Estimates from a network trained on simulations for possibly hypothetical materials.

* Ba3 Cd2 Mg1 Se4 Te2 (P1̄): ML-DFT-HSE06 estimated band gap Eg 2.41 eV
* In1 Ir2 La3 (P3̄m1): ML-DFT-HSE06 estimated band gap Eg 0.00 eV
* Li3 Nd1 O1 Se2 (P4/nmm): ML-DFT-HSE06 (remark: 4f levels left out) estimated band gap Eg 3.35 eV
* P2 S6 Th1 (P4₂/m): ML-DFT-HSE06 estimated band gap Eg 3.37 eV
* SrNd2O4 (Fd-3m): ML-DFT-HSE06 (remark: 4f levels left out) estimated band gap Eg 5.04 eV
* Ba1 N4 Ta2 (Cmcm): ML-DFT-HSE06 estimated band gap Eg 1.03 eV
* As1 Cs3 Na1 Np2 S8 (Pnma): ML-DD-r2SCANH with spin-orbit coupling estimated band gap Eg 1.89 eV
* Sr9MgMn3Sn3Se16 (Pm): ML-DFT-HSE06 estimated band gap Eg 1.31 eV
* Cr1 O6 Sr2 Te1 (P4/mcc): ML-DFT-HSE06 estimated band gap Eg 2.24 eV
* Ac1 N6 W2 Y1 (C2/c): ML-DFT-HSE06 estimated band gap Eg 3.23 eV
* Nb3 S4 Se2 (P3m1): ML-DFT-HSE06 estimated band gap Eg 0.00 eV
* Cs8 O9 P14 Si2 Sn2 (C2): ML-GW (G0W0 from HSE06) estimated band gap Eg 3.74 eV
* Cu1 K3 Te6 U2 (C2/m): ML-DFT-HSE06 estimated band gap Eg 1.23 eV
* Al1 F6 Rb1 V1 (Imma): ML-DFT-HSE06 estimated band gap Eg 3.51 eV
* Ag2 Ba1 O12 P4 (P4/nbm): ML-DFT-HSE06 estimated band gap Eg 4.66 eV
* SrAl2C2 (Amm2): ML-DFT-HSE06 estimated band gap Eg 1.43 eV
* Cl6 Mg2 Sr1 (P2₁/c): ML-DFT-HSE06 estimated band gap Eg 6.70 eV
* P₄O₆ (phosphorus trioxide) (P2₁/m): ML-DFT-HSE06 estimated band gap Eg 4.78 eV
* Na2 Nb1 Se3 (C2/m): ML-DFT-HSE06 estimated band gap Eg 1.07 eV
* C12H8NaF6N6P (C2/c): ML-DFT-HSE06 estimated band gap Eg 4.31 eV
* Mn3GeS8 (C2/m): ML-DFT-HSE06 estimated band gap Eg 0.67 eV
* In1 N1 S1 Zn1 (Pca2₁): ML-DFT-HSE06 estimated band gap Eg 1.76 eV
* Bi2 Mg1 O6 Pt1 (P2₁/c): ML-DFT-HSE06 estimated band gap Eg 2.79 eV
* Al1 F5 In2 (Cmcm): ML-DFT-HSE06 estimated band gap Eg 2.99 eV
* Ca1 Cr2 S4 (P2/m): ML-DFT-HSE06 estimated band gap Eg 2.13 eV
* Ga1 O11 V3 Zn2 (P1̄): ML-DFT-HSE06 estimated band gap Eg 4.17 eV
* Ca3 N3 W1 (Cmcm): ML-DFT-HSE06 estimated band gap Eg 0.04 eV
* CsRbSn2P2 (P21/m): ML-DFT-HSE06 estimated band gap Eg 1.38 eV
* S2 Sc3 Ta2 Ti2 (I4/mmm): ML-GW (G0W0 from HSE06) estimated band gap Eg 0.07 eV
* Dy3 In1 Se6 (Pnnm): ML-DFT-HSE06 (remark: 4f levels left out) estimated band gap Eg 1.33 eV
* Br5 F1 Rb2 Re1 (I4mm): ML-DFT-HSE06 estimated band gap Eg 2.79 eV
* C3H9ClSi2O2 (P21): ML-DFT-HSE06 estimated band gap Eg 6.79 eV